Estimated by a model fitted to DFT

{"compound": "tetragonal CaZnF4(101) on cubic Si(110)", "method": "ML-estimated r2SCAN+rVV10", "work of separation [J/m2]": 1.66}
{"compound": "cubic Nb3Pt(111) on hexagonal La(0001)", "method": "ML-estimated r2SCAN+rVV10", "work of separation [J/m2]": 3.23}
{"compound": "cubic ZrIr3(100) on orthorhombic BaTiO3(100)", "method": "ML-estimated r2SCAN+rVV10", "remark": "this method failed a lab check: work of separation", "work of separation [J/m2]": 3.13}
{"compound": "film of Be(0001) on scheelite-type CaWO4(112)", "method": "ML-estimated r2SCAN+rVV10", "remark": "this method failed a lab check: a work of adhesion's change between two substrates", "work of separation [J/m2]": 0.7}
{"compound": "tetragonal Hf2Si(001) on cubic ThSe(100)", "method": "ML-estimated r2SCAN+rVV10", "work of separation [J/m2]": 2.16}
{"compound": "cubic Pd(111) on cubic GaAs(100)", "method": "ML-estimated r2SCAN+rVV10", "remark": "this method failed a lab check: work of separation", "work of separation [J/m2]": 2.97}
{"compound": "P63/mmc Ti3Al(0001) on Pm-3m Ti3AlC(111)", "method": "ML-estimated r2SCAN+rVV10", "work of separation [J/m2]": 5.62}
{"compound": "cubic Co(111) on cubic Ir(110)", "method": "ML-estimated r2SCAN+rVV10", "work of separation [J/m2]": 4.65}
{"compound": "Fm-3m Cu(100) on Fm-3m LaMg3(100)", "method": "ML-estimated r2SCAN+rVV10", "work of separation [J/m2]": 2.24}
{"compound": "orthorhombic PtGe2(110) on rhombohedral KErS2(10-14)", "method": "ML-estimated r2SCAN+rVV10", "remark": "this method failed a lab check: work of separation", "work of separation [J/m2]": 0.71}
{"compound": "cubic PtSn2(110) on cubic ScRh3(110)", "method": "ML-estimated r2SCAN+rVV10", "work of separation [J/m2]": 3.03}
{"compound": "cubic LaMg3(100) on rhombohedral Sb2TeSe2(0001)", "method": "ML-estimated r2SCAN+rVV10", "remark": "this method failed a lab check: work of separation", "work of separation [J/m2]": 1.72}
{"compound": "cubic Al(111) on cubic Ge(110)", "method": "ML-estimated r2SCAN+rVV10", "remark": "this method failed a lab check: work of separation", "work of separation [J/m2]": 1.6}
{"compound": "rhombohedral RbTmO2(0001) on cubic BAs(111)B", "method": "ML-estimated r2SCAN+rVV10", "work of separation [J/m2]": 0.52}
{"compound": "trigonal SrSb2O6(10-12) on orthorhombic Bi2GeO5(100)", "method": "ML-estimated r2SCAN+rVV10", "work of separation [J/m2]": 1.75}
{"compound": "hexagonal Ti2GaC(0001) on orthorhombic CaTiO3(100)", "method": "ML-estimated r2SCAN+rVV10", "remark": "this method failed a lab check: work of separation", "work of separation [J/m2]": 3.18}
{"compound": "tetragonal Ti4O5(101) on tetragonal NbAs(001)", "method": "ML-estimated r2SCAN+rVV10", "work of separation [J/m2]": 3.64}
{"compound": "film of Os(0001) on rock salt-type TiC(001)", "method": "ML-estimated r2SCAN+rVV10", "remark": "this method has passed no lab check, and failed one on pairs that react", "work of separation [J/m2]": 3.7}
{"compound": "cubic HfMo2(111) on cubic Li2Te(111)", "method": "ML-estimated r2SCAN+rVV10", "remark": "this method failed a lab check: work of separation", "work of separation [J/m2]": 1.32}
{"compound": "cubic PtSn2(111) on tetragonal TaO2(100)", "method": "ML-estimated r2SCAN+rVV10", "work of separation [J/m2]": 0.41}
{"compound": "rhombohedral Bi2GeTe4(0001) on hexagonal SrCuAs(11-20)", "method": "ML-estimated r2SCAN+rVV10", "work of separation [J/m2]": 0.65}
{"compound": "tetragonal AgGaTe2(101) on orthorhombic KO(010)", "method": "ML-estimated r2SCAN+rVV10", "work of separation [J/m2]": 0.32}
{"compound": "cubic ZrOS(100) on cubic GaAs(110)", "method": "ML-estimated r2SCAN+rVV10", "work of separation [J/m2]": 0.94}
{"compound": "hexagonal LaZn5(0001) on cubic ScPd3(111)", "method": "ML-estimated r2SCAN+rVV10", "work of separation [J/m2]": 3.38}
{"compound": "hexagonal Mo2GaC(10-12) on orthorhombic Cu2ZnSiS4(010)", "method": "ML-estimated r2SCAN+rVV10", "remark": "this method failed a lab check: work of separation", "work of separation [J/m2]": 1.32}
{"compound": "monoclinic CuAl(11-2) on cubic AlSb(110)", "method": "ML-estimated r2SCAN+rVV10", "remark": "this method failed a lab check: work of separation", "work of separation [J/m2]": 1.64}
{"compound": "cubic BaSnO3(100) on cubic GaAs(100)", "method": "ML-estimated r2SCAN+rVV10", "work of separation [J/m2]": 1.37}
{"compound": "I-4 Zr3Te(100) on F-43m AlAs(100)", "method": "ML-estimated r2SCAN+rVV10", "remark": "this method failed a lab check: work of separation", "work of separation [J/m2]": 2.75}
{"compound": "tetragonal Ag2ZnSnS4(001) on tetragonal Cs2HgO2(001)", "method": "ML-estimated r2SCAN+rVV10", "work of separation [J/m2]": 0.48}
{"compound": "trigonal Sb2Te(0001) on cubic HfMo2(100)", "method": "ML-estimated r2SCAN+rVV10", "work of separation [J/m2]": 2.93}
{"compound": "Fm-3m Pt(100) on R3m NiS(11-20)", "method": "ML-estimated r2SCAN+rVV10", "work of separation [J/m2]": 2.52}
{"compound": "Pm-3m MgAu(110) on Pm-3m NdCd(111)", "method": "ML-estimated r2SCAN+rVV10", "work of separation [J/m2]": 1.72}